V5Si3 on 4H-SiC(000-1) by ML-r²SCAN with HSE06 band edges (remark: this method failed a lab check) => electron barrier 1.50 eV
Sr4AgPd in R-3m by ML-r2SCAN => formation energy -0.28 eV per atom
RhSbSe in P2$_{1}$3, cubic, I-for-Se substitution ($\mathrm{I_{Se}}$) by ML-HSE06 (remark: further charges may be stable) => transition level above valence band (0/-1) 1.35 eV
LaGaO3/CaTiO3 on LaAlO3(001) by an ML model of a dielectric-dependent hybrid + spin-orbit coupling (remark: this method failed a lab check) => electron barrier from the first layer into the second -1.71 eV
La$_{2}$O in I4$_{1}$/amd, tetragonal, neutral vacancy on the La sublattice ($\mathrm{V_{La}}$), La-rich by ML-r2SCAN => formation energy 1.23 eV
CsRbYScS$_{4}$ in P-6m2, hexagonal, Cl-for-S substitution ($\mathrm{Cl_{S}}$) by an ML model of the study of a defect (r²SCAN, against HSE06's band edges, with one trapped carrier's self-interaction removed) (remark: further charges may be stable) => defect's formation energy in mid-gap, under the growth that favours it -0.34 eV
Ba2EuPaS6 in P21/c by ML-r2SCAN => hole mass 2.63 m_e
LaPt$_{3}$Al in I4mm, tetragonal by ML-r2SCAN => shear modulus 49 GPa
junction between GaSb and Ga$_{0.9375}$In$_{0.0625}$Sb (substrate: GaSb(001)) by ML-HSE06 + spin-orbit coupling (remark: this method failed a lab check) => hole barrier from the first layer into the second -0.02 eV
NbRhIrGa in I-4m2 by ML-r2SCAN => plasma frequency 2.93 eV
junction between Ga$_{0.875}$In$_{0.125}$Sb and In$_{0.6875}$Ga$_{0.3125}$P$_{0.3125}$Sb$_{0.6875}$ (substrate: InAs$_{0.8125}$Sb$_{0.1875}$(001)) by ML-HSE06 + spin-orbit coupling (remark: this method failed a lab check) => electron barrier from the first layer into the second -0.26 eV
Li$_{2}$MgSnS$_{4}$ in Pc, monoclinic by ML-r²SCAN and r²SCAN+rVV10 => electronic permittivity 4.18
Ta3SiC in Cmcm by ML-r²SCAN, quasi-harmonic to first order => mean linear thermal expansion at 300 K by r2SCAN 5.9 10⁻⁶/K
Ba$_{3}$V$_{6}$P$_{2}$N$_{6}$O$_{6}$ in P-3, trigonal by ML-r2SCAN => static dielectric constant 18.4
VSe(PSe$_{4}$) in Pnma, orthorhombic, (1 0 1) facet by ML-r²SCAN+rVV10 => ionization energy 5.32 eV
LiGeTaO$_{5}$ in C2/c, monoclinic, T = 300 K by ML-r2SCAN => isotopically pure lattice thermal conductivity 4.3 W/(m K)
P6$_{3}$/mmc Mg(0001) on Fm-3m ZrC(100) by ML-r²SCAN+rVV10 (remark: this method failed a lab check) => work of separation 1.61 J/m²
LiGe$_{3}$AsTe$_{5}$ in Cm, monoclinic by ML-r2SCAN (remark: without LO-TO splitting) => highest zone-center phonon 274 cm⁻¹
Mg$_{2}$MnN$_{2}$(0 0 1) in I4/mmm, tetragonal by ML-RPBE => adsorption energy of H by RPBE -0.02 eV
Ca3C3Se in P3m1, (11-20) surface by ML-r2SCAN => surface energy 0.79 J/m²
amorphous Cr76Ta16B8 by ML-r2SCAN (remark: a learned potential made the glass; the modulus is about 15% above a fully relaxed glass's) => Young's modulus 140 GPa
crystalline V$_{3}$Mo/a-HfO$_{2}$ stack by ML-r2SCAN (remark: a learned potential made the glass) => unrelaxed work of separation 3.41 J/m²
non-crystalline Ge–Sb–Te–S (6 at.% Ge, 17 at.% Sb, 55 at.% Te and 22 at.% S) by ML-r²SCAN with HSE06's shift (remark: a learned potential made the glass; this method failed a lab check) => predicted Tauc gap 0.72 eV
Ti$_{4}$GaFeW$_{2}$(1 1 0) in P4/mmm, tetragonal by ML-r2SCAN => work function 4.52 eV
CaScRuO$_{6}$(0001) in P-31c, trigonal by ML-r2SCAN => work function 6.59 eV
Be$_{2}$InAsN$_{4}$ in Pc, monoclinic by an ML model of an optimally tuned hybrid with spin-orbit coupling => predicted band gap 4.20 eV
Ti$_{13}$In$_{3}$FeNi$_{8}$B$_{22}$ in P4mm, tetragonal by ML-r2SCAN => predicted band gap 0.00 eV
Pd in Fm-3m, cubic, dilute Y solute by ML-r2SCAN => heat of solution from its element -3.40 eV
junction between β-Ga$_{1.5}$Al$_{0.5}$O$_{3}$ and β-In$_{0.5}$Al$_{0.5}$GaO$_{3}$ (substrate: β-Ga$_{2}$O$_{3}$(−201)) by an ML model of a dielectric-dependent hybrid + spin-orbit coupling (remark: this method failed a lab check) => hole barrier from the first layer into the second -0.42 eV
Bi2O2(Ce4O4) in C2/m by ML-r²SCAN+rVV10 => bulk modulus 83 GPa
Y$_{2}$Si$_{2}$O$_{7}$ in C2/m, monoclinic, Mo-for-O substitution ($\mathrm{Mo_{O}}$) by ML-r²SCAN with HSE06 band edges (remark: further charges may be stable) => transition level above valence band (0/-1) 4.69 eV
Ta(100)/PbI$_{2}$ monolayer junction by ML-r²SCAN+rVV10 with HSE06 band edges (remark: this method failed a lab check) => electron barrier 1.16 eV